At the ML-r2SCAN with HSE06's shift level, Al–Zr–P–Si–O–N glass (31.5 at.% Al, 4.9 at.% Zr, 2 at.% P, 2 at.% Si, 46.5 at.% O and 13.1 at.% N) (remark: a learned potential made the glass; this method failed a lab check) shows a predicted E_Tauc of 4.51 eV.
According to ML-r2SCAN meta-GGA, amorphous Zn57Ge29Sn14 oxide (remark: a learned potential made the glass) has a static dielectric constant of 11.9.
According to ML-r2SCAN+rVV10 with HSE06 band edges, a P4/nmm LaOCl(001)/P-3m1 Ba3MgNb2O9(0001) heterostructure has a valence band offset of LaOCl with respect to Ba3MgNb2O9 of -3.05 eV.
According to ML-r2SCAN meta-GGA, a neutral vacancy on the Co sublattice (V_Co) in CoNiOs3 (#64) (μ_Co at the Co-rich limit) has a defect formation enthalpy ΔH_f of 1.96 eV.
At the ML-r2SCAN+rVV10 level, the P63/mmc BN(0001)/Pm-3m Ca3SnO(110) interface, lattice match 2 (remark: this method failed a lab check) shows a work of separation W_sep of 0.31 J m-2.
At the ML-r2SCAN meta-GGA level, Cu2SnSiAs4 (I-4) shows a bulk modulus B_0 of 75 GPa.
According to ML-r2SCAN meta-GGA, F3Gd2N (#72) (remark: without LO-TO splitting) has a maximum zone-center phonon frequency (no LO-TO splitting) of 628 1/cm.
According to ML-r2SCAN meta-GGA, the ErGa3/SiGe(110) contact has an interfacial energy per unit area (γ_int) of 0.60 J m-2.
According to ML-r2SCAN meta-GGA, ordered MgTe0.8S0.2 (#119) has a clamped-ion permittivity ε_∞ computed with the r2SCAN functional of 4.78.
At the ML-r2SCAN+U level, CuMoO2(PO4) (P21/c) shows a shear modulus of 33.9 GPa.
At the ML-r2SCAN meta-GGA level, Na2PuCr3O12 (Pmn21) shows an average electron effective mass of 16.2 mₑ.
At the ML-r2SCAN meta-GGA level, Cu4Nb (110) (#229) shows a γ_surf of 1.82 J m-2.
According to ML-r2SCAN+rVV10, bilayer TaCoBr3 (remark: this method failed a lab check) has an ideal work of separation of 0.239 J m-2.
According to ML-r2SCAN meta-GGA, FHOSr2 (#11) has an effective mass (holes) of 4.7 mₑ.
At the ML-DFT (PBEsol) level, a neutral N vacancy in In13Hf3N16 (Pm-3m) (N-rich) shows a defect formation enthalpy ΔH_f of 0.00 eV.
At the ML-r2SCAN+rVV10 with HSE06 band edges level, the Na(110)/YOF(0001) interface shows an n-SBH of 1.27 eV.
At the ML-r2SCAN meta-GGA level, ScZr3Mo8 (R3m) shows a shear modulus of 63 GPa.
At the ML-r2SCAN+U and HSE06 level, F6MnY (#15) shows a static dielectric constant κ of 6.8.
According to ML-r2SCAN+D3, amorphous Si18Ge11S71 (remark: a learned potential made the glass) has an E_form of -0.43 eV per atom.
At the ML-r2SCAN meta-GGA level, CaMn4Se8 (#166) shows a bare plasma frequency ω_pl of 1.94 eV.
According to ML-r2SCAN+rVV10, the R-3c InF3(01-12)/Pnma Sb2S3(101) interface, lattice match 2 (remark: this method failed a lab check) has a work of separation W_sep of 0.50 J m-2.
According to ML-r2SCAN meta-GGA, amorphous Al2O3 covered by crystalline V3Ta (remark: a learned potential made the glass) has an unrelaxed work of adhesion of 3.65 J m-2.
According to ML-r2SCAN meta-GGA, Ag7Ir8LiS32Ti8 (001) (#42) has a valence band maximum below the vacuum level of 4.77 eV.
At the ML model of a dielectric-dependent hybrid + SOC level, the KNbO3–La0.5Bi0.5Al0.25In0.75O3 heterointerface (substrate: KTaO3(001)) (remark: this method failed a lab check) shows a valence band offset of KNbO3 with respect to La0.5Bi0.5Al0.25In0.75O3 of -0.71 eV.
According to ML-r2SCAN meta-GGA, CuI2O11SbZn2 (#2) has an effective mass (holes) of 13.7 mₑ.
At the ML-HSE06 + SOC level, GaSb/In0.0625Al0.9375Sb on In0.125Ga0.875Sb(001) (remark: this method failed a lab check) shows a conduction band offset of In0.0625Al0.9375Sb with respect to GaSb of 0.54 eV.
According to ML-r2SCAN meta-GGA, the (001) surface of CrMnPt14 (P4/mmm) has a vacuum work function of 5.39 eV.
At the ML-r2SCAN meta-GGA level, Fe dissolved in Cu at 750 K shows an intergranular segregation free energy of -0.14 eV.
According to ML-r2SCAN+rVV10 with HSE06 band edges, Pm-3m KMgF3(100) on R-3m CdCN2(11-20) has a valence band offset of KMgF3 with respect to CdCN2 of -3.79 eV.
According to ML-DFT (PBEsol), AuBi2Ca4Ge (#123) has a ρ(300 K) of 37.3 μΩ-cm.
According to ML-HSE06 + SOC, Al0.875Ga0.125As0.9375P0.0625/AlAs0.5625P0.4375 on GaAs(001) (remark: this method failed a lab check) has a valence band offset of Al0.875Ga0.125As0.9375P0.0625 with respect to AlAs0.5625P0.4375 of 0.20 eV.
At the ML-r2SCAN meta-GGA level, the (0001) surface of Ca3Si6O12N2 (P-3) shows a valence band maximum below the vacuum level of 4.96 eV.